# Output of a DFT surrogate for materials that may not exist

Calculations on Nb2VMo8 (space group P1) with ML-r2SCAN yield a bulk modulus of 247 GPa. Calculations on a F dopant on a S site (FS) in low-temperature Ag7PS6 argyrodite (in the growth environment that most promotes this defect) with ML-r2SCAN with HSE06 band edges (remark: further charges may be stable) yield a formation energy with Fermi level in mid gap of 0.5 eV. With an ML model of a dielectric-dependent hybrid + SOC, we obtain for the β-(AlxGa1−x)2O3 (x = 0.75)–β-Al0.25In0.25Ga1.5O3 heterointerface, pseudomorphic on β-In0.25Ga1.75O3(−201) (remark: this method failed a lab check) an electron barrier from the first layer into the second of -1.0 eV. With ML-r2SCAN+rVV10, we obtain for amorphous Si0.84Sr0.16O1.84 (remark: a learned potential made the glass) a formation energy of -3.0 eV/atom. With ML-r2SCAN+rVV10, we obtain for amorphous Ga0.61Si0.22Sc0.17O1.61 (remark: a learned potential made the glass) a formation energy of -2.5 eV/atom. With ML-r2SCAN, we obtain for amorphous B14P12Zr74 (remark: a learned potential made the glass) a formation energy of -0.4 eV/atom. Calculations on Ba3MgSi4 (space group Pmmn) with ML-r2SCAN yield a plasma frequency of 1.7 eV. Calculations on gadolinium oxyorthosilicate (Gd2SiO5) (space group P3121) with ML-r2SCAN (remark: without LO-TO splitting) yield a highest zone-center phonon of 977 cm⁻¹. Calculations on monolayer SnS on a ZrSiS electrode with ML-r2SCAN+rVV10 with HSE06 band edges (remark: this method failed a lab check) yield an electron barrier of 1.6 eV. With ML-r2SCAN, we obtain for KBe4P3 (space group Cmcm) a hole mass of 0.5 m_e. Calculations on the MgP2(0001) surface (space group P63/mmc) (from the bulk band edges) with ML-r2SCAN+rVV10 yield an ionization energy of 4.4 eV. Calculations on Cs3Al2As3 (space group P21/m) with ML-HSE06 yield an electronic permittivity of 6.1. Calculations on Cd2BiTaO6 (space group P21/c) with ML-r2SCAN (remark: without LO-TO splitting) yield a highest zone-center phonon of 753 cm⁻¹. Calculations on Cs2Mo3O9(TeO3) (space group P31c) with ML-r2SCAN yield a bulk modulus of 39 GPa. With ML-r2SCAN, we obtain for Na3RhTl2Ru2O9 (space group P-1) a shear modulus of 32 GPa. With ML-r2SCAN, we obtain for Ti4VWN6 (space group Cm) a formation energy of -1.6 eV per atom. Calculations on the AlxGa1−xN (x = 0.25)–InxGa1−xN (x = 0.0625) heterointerface, pseudomorphic on InN(0001) with ML-HSE06 + SOC (remark: this method failed a lab check) yield a hole barrier from the first layer into the second of -0.1 eV. With ML-HSE06, we obtain for a (110)-oriented surface of boron monoxide (BO) (space group I-42d) (from the bulk band edges) an ionization energy of 7.3 eV. Calculations on a neutral O vacancy in IrAsO4 (space group I41md) (O-rich) with ML-r2SCAN yield a formation energy of 2.5 eV. With ML-r2SCAN+rVV10, we obtain for P212121 BaSiO3(001) on F-43m BeTe(110) (remark: this method failed a lab check) a work of separation of 0.7 J/m². With ML-r2SCAN, we obtain for MgInRhO4 (space group P4122) a hole mass of 4 m_e. With ML-r2SCAN+rVV10, we obtain for amorphous Ge30Se31Si39 (remark: a learned potential made the glass) a density of 4.0 g/cm³. With ML-r2SCAN, we obtain for CsSb2F11 (space group P21/c) a hole mass of 39 m_e. Calculations on Nd2YMg3Sc2ClO10 (space group P21/c) with ML-r2SCAN+rVV10 yield a formation energy of -3.5 eV per atom.